{"compound": "PtSnO4", "space_group": "Pnma", "method": "ML-HSE06 hybrid DFT", "high-frequency dielectric constant": 4.99}
{"compound": "Na2Sr3Si3O10", "space_group": "P-31m", "method": "ML-r2SCAN meta-GGA", "high-frequency dielectric constant": 2.72}
{"compound": "Ca2NiWO6", "space_group": "I4/m", "method": "ML-HSE06 hybrid DFT", "high-frequency dielectric constant": 4.32}
{"compound": "SrMgCdAl2N4", "space_group": "P2/m", "method": "ML-HSE06 hybrid DFT", "high-frequency dielectric constant": 5.14}
{"compound": "Pb4O(PO4)2", "space_group": "P21/c", "method": "ML-HSE06 hybrid DFT", "high-frequency dielectric constant": 3.84}
{"compound": "B4SbO4I", "space_group": "P-1", "method": "ML-r2SCAN meta-GGA", "ion-clamped dielectric constant (r²SCAN)": 3.92}
{"compound": "PbSe3", "space_group": "P21/m", "method": "ML-r²SCAN and r²SCAN+rVV10", "high-frequency dielectric constant": 16.2}
{"compound": "Na2NiSeS", "space_group": "Cmc21", "method": "ML-HSE06 hybrid DFT", "high-frequency dielectric constant": 5.23}
{"compound": "Ca4O2(CO4)", "space_group": "P-3", "method": "ML-r2SCAN meta-GGA", "high-frequency dielectric constant": 3.09}
{"compound": "Li2SnSiS4", "space_group": "Cm", "method": "ML-r²SCANh", "high-frequency dielectric constant": 5.80}
{"compound": "BaTb2Te4", "space_group": "Pnma", "method": "ML-HSE06 hybrid DFT", "high-frequency dielectric constant": 7.32}
{"compound": "Ba7Sr7Ti15Zn3O47", "space_group": "Pm", "method": "ML-r2SCAN meta-GGA", "high-frequency dielectric constant": 5.28}
{"compound": "Sr4Ca4Sb3AsO2", "space_group": "P-1", "method": "ML-HSE06 hybrid DFT", "high-frequency dielectric constant": 7.11}
{"compound": "Cs2GeCl6 (caesium hexachlorogermanate)", "space_group": "Fm-3m", "method": "ML-HSE06 hybrid DFT", "high-frequency dielectric constant": 2.80}
{"compound": "K4Ag3O6", "space_group": "P2221", "method": "ML-r2SCAN meta-GGA", "high-frequency dielectric constant": 4.74}
{"compound": "KB4C2N3", "space_group": "Amm2", "method": "ML-r2SCAN meta-GGA", "ion-clamped dielectric constant (r²SCAN)": 4.75}